Formula	Symmetry	Case	Method	Remark	Result
AlN	R3m, no. 160	H_i center	an ML model of the study of a defect (r²SCAN, against HSE06's band edges)	further charges may be stable	formation energy of the defect with the Fermi level at mid-gap, under growth conditions that favour it 2.29 eV
Lu2O3	Ia-3	interstitial H	an ML model of the study of a defect (r²SCAN, against HSE06's band edges)	further charges may be stable	formation energy of the defect with the Fermi level at mid-gap, under growth conditions that favour it 1.04 eV
Ca2SiO4	I4/mmm, no. 139	La_Ca center, in the growth that favours it most	ML-r²SCAN with HSE06 band edges	further charges may be stable	formation energy (E_F = E_g/2) -0.02 eV
Ca4MnF10	R-3m, no. 166	Vac_F center, in the growth that favours it most	ML-r²SCAN with HSE06 band edges	further charges may be stable	formation energy (E_F = E_g/2) 0.21 eV
ordered In0.75Ga0.25Sb	P-43m, no. 215	H_i center	an ML model of the study of a defect (r²SCAN+rVV10, against HSE06's band edges)	further charges may be stable	formation energy of the defect with the Fermi level at mid-gap, under growth conditions that favour it 1.73 eV
Al2In3As4N	I-4	In vacancy	an ML model of the study of a defect (r²SCAN, against HSE06's band edges, with one trapped carrier's self-interaction removed)	further charges may be stable	formation energy of the defect with the Fermi level at mid-gap, under growth conditions that favour it 2.80 eV
BeSe	F-43m, no. 216	Cu_Be center, in the growth that favours it most	ML-r²SCAN with HSE06 band edges	further charges may be stable	formation energy (E_F = E_g/2) 0.17 eV
ordered Zr0.75Ti0.25O2	I-42m, no. 121	H_i center	an ML model of the study of a defect (r²SCAN, against HSE06's band edges)	further charges may be stable	formation energy of the defect with the Fermi level at mid-gap, under growth conditions that favour it 0.72 eV
Sr4Nb2O9	P63/m	O vacancy, in the growth that favours it most	ML-r²SCAN with HSE06 band edges	further charges may be stable	formation energy (E_F = E_g/2) -0.33 eV
hexagonal SrAl2O4	P63, no. 173	Si_Al center, in the growth that favours it most	ML-r²SCAN with HSE06 band edges	further charges may be stable	formation energy (E_F = E_g/2) -1.09 eV
AgGaTeSe	Cc, no. 9	Mg_Ga center, in the growth that favours it most	ML-r²SCAN+rVV10 with HSE06 band edges	further charges may be stable	formation energy (E_F = E_g/2) 0.55 eV
ordered Hg0.5Zn0.5Te	P-4m2, no. 115	Zn_Hg center, in the growth that favours it most	ML-r²SCAN with HSE06 band edges	further charges may be stable	formation energy (E_F = E_g/2) -0.03 eV